Estimates, from a fitted model

Table. ML-estimated highest zone-centre phonon frequency [cm⁻¹].
Cr1 Ge1 O3 = 773
PdS2Br6 [C2/c] = 431
NaCo0.92Cu0.08O2.06 = 595
B6 Ni1 = 1103
P1 S3 Tl3 = 468
Hf1 In1 Sc6 = 234
Cl1 O4 Se1 Tb1 = 890
Fe1 K3 O15 W4 = 1000
B6 O13 Pd4 = 1132
Co1 F6 H12 O6 Pt2 = 2650
La2Li0.4Cu0.6O4 = 662
Ce1 Cl4 O12 = 1168
Al0.06Fe1.94O3 [R-3c] = 652
Ru2 Si2 W1 = 480
Bi2 S4 Zn1 = 327
Cr4 Li2 O13 = 995